Neural-network predictions for possibly hypothetical materials (not first-principles results):

We ran ML-r²SCAN on KNbS6 [#9] and found that its ratio of bulk to shear moduli (K/G) is 2.06.
When Sr8Be6Cu2GeAs4Pt3 [#25] is calculated with ML-r²SCAN, the ratio of bulk to shear moduli (K/G) is 1.67.